Approximate values: calculated results with some random noise added.

Entry for Sc on Hf's site next to a vacancy of O in monoclinic HfO2 (P21/c): approximate r²SCAN complex binding energy ((Sc_{Hf}–V_{O})′ from Sc_{Hf}′ + V_{O}^×, positive means attraction) = about -0.51 eV.
The table lists the approximate HSE complex binding energy (p-type limit, E_F = E_v, positive means attraction) for the Cl–W complex (ClS–WMo) in 2H-MoS2 as about -0.33 eV.
The approximate r²SCAN number for the complex binding energy ((V_{Zn}–V_{Zn})′′′ from V_{Zn}′′ + V_{Zn}′, positive means attraction) of the vacancy–vacancy complex (VZn–VZn) in zinc blende ZnS (#216) (remark: v_Zn–v_Zn can rearrange into a lower defect) is -0.22 eV.
In approximate HSE, the complex binding energy (E_F = E_v + E_g/2, positive means attraction) associated with Hf on In's site next to interstitial O in InGaZnO4 (P2/m, an ordered alloy) is 0.13 eV.
Within approximate HSE, the complex binding energy ((N_{Se}–H_{i})^× from N_{Se}′ + H_{i}^•, positive means attraction) for the N–H complex (N_{Se}–H_{i}) in sphalerite ZnSe comes to 2.46 eV.
The approximate HSE value of the complex binding energy (n-type limit, E_F = E_c, positive means attraction) for the C–C complex (CGa–CGa) in wurtzite GaN (#186) is about 2.66 eV.
For the Zn–vacancy complex (ZnAl–VAl) in sapphire (Al2O3) (remark: Zn_Al–v_Al(+1) can rearrange into a lower defect; Zn_Al–v_Al can rearrange into a lower defect; the host may rearrange around v_Al(+1); v_Al can rearrange into a lower defect), approximate r²SCAN gives the complex binding energy ((Zn_{Al}–V_{Al})^• from Zn_{Al}^× + V_{Al}^•, positive means attraction) as about 0.58 eV.
Approximate r²SCAN complex binding energy ((V_{N}–H_{i})^× from V_{N}^• + H_{i}′, positive means attraction) for the vacancy–H complex (V_{N}–H_{i}) in wurtzite GaN: about 2.4 eV.
Q: What is the approximate HSE complex binding energy (n-type limit, E_F = E_c, positive means attraction) for the As–B complex (AsC–BC) in cubic diamond (C)? A: about 0.90 eV.
